Surrogate-model predictions

According to estimated r²SCAN+rVV10, Fm-3m HfN(100) on Pm-3m ThTe(100) has a W_sep of 2.4 J/m².
At the estimated r²SCAN+rVV10 level, the Nd2O2Se(0001)/YCuS2(001) interface shows a W_sep of 0.7 J/m².
According to estimated r²SCAN+rVV10, the ZrTe(10-11)/As(0001) interface has a W_sep of 1.4 J/m².
At the estimated r²SCAN+rVV10 level, the V3B2(201)/Zr5Al3C(10-10) interface shows a W_sep of 4.1 J/m².
At the estimated r²SCAN+rVV10 level, the α-W(100)/Zn(10-10) interface shows a W_sep of 3.7 J/m².
At the estimated r²SCAN+rVV10 level, the SnS(100)/TeO3(01-12) interface shows a W_sep of 1.7 J/m².
At the estimated r²SCAN+rVV10 level, Cmc21 Ag2GeS3(100) on P-3m1 BaMg2Bi2(10-11) shows a W_sep of 0.7 J/m².
According to estimated r²SCAN+rVV10, the Ni(100)/In(101) interface has a W_sep of 3 J/m².
At the estimated r²SCAN+rVV10 level, the YbHg(110)/YCrO3(110) interface (remark: this method failed a lab check: work of separation) shows a W_sep of 2 J/m².
At the estimated r²SCAN+rVV10 level, a Ta(110)/MnP-structured NiGe(011) stack (remark: this method has passed no lab check, and failed one on pairs that react) shows a W_sep of 3.7 J/m².
At the estimated r²SCAN+rVV10 level, the Al(100)/ZnIn2Te4(001) interface (remark: this method failed a lab check: work of separation) shows a W_sep of 0.7 J/m².
According to estimated r²SCAN+rVV10, the TaS3(10-1)/TiTe2(0001) interface has a W_sep of 0.2 J/m².
According to estimated r²SCAN+rVV10, Pm-3m FeNi3(110) on P63/mmc InSe(0001) (remark: this method failed a lab check: work of separation) has a W_sep of 1.5 J/m².
At the estimated r²SCAN+rVV10 level, the MnIr(110)/MgAu(100) interface shows a W_sep of 3 J/m².
According to estimated r²SCAN+rVV10, the Ir3Ge7(110)/ScPdSb(110) interface (remark: this method failed a lab check: work of separation) has a W_sep of 2.2 J/m².
According to estimated r²SCAN+rVV10, the HfS2(0001)/CaSO4(001) interface has a W_sep of 0.2 J/m².